{"compound": "Te₇Pt₂₄Bi", "space_group": "Pm3̄m", "method": "ML-r2SCAN meta-GGA", "estimated band gap [eV]": 0.00}
{"compound": "Ge₂C", "space_group": "P1̄", "method": "ML-r2SCAN+rVV10", "bulk modulus B_0 [GPa]": 83}